Task: estimate the ML-r²SCAN result for BaRh6SiBi3 (P-6m2).
Answer: width of the photon-energy range with hyperbolic dispersion 0.000 eV

Task: estimate the ML-r2SCAN+rVV10 result for In2SnTe (I-42d).
Answer: width of the photon-energy range with hyperbolic dispersion 0.000 eV

Q: What does ML-r²SCAN give for LaMnRh2C (P4/mmm, No. 123)?
A: The width of the photon-energy range with hyperbolic dispersion is 0.000 eV.

Task: estimate the ML-r²SCAN result for Gd4Pd3Ir (I4/mmm).
Answer: width of the photon-energy range with hyperbolic dispersion 0.000 eV

Task: estimate the ML-r²SCAN result for Ti4Fe3Ir (P4/mmm, No. 123).
Answer: width of the photon-energy range with hyperbolic dispersion 0.000 eV

Q: What does ML-r²SCAN give for Y2PtZn6 (P-3m1, No. 164)?
A: The width of the photon-energy range with hyperbolic dispersion is 0.000 eV.

Task: estimate the ML-r²SCAN result for AuPdPt4 (Cmcm, No. 63).
Answer: width of the photon-energy range with hyperbolic dispersion 0.000 eV

Task: estimate the ML-r²SCAN result for Sc3RuMg3Sn2 (P-62m, No. 189).
Answer: width of the photon-energy range with hyperbolic dispersion 0.000 eV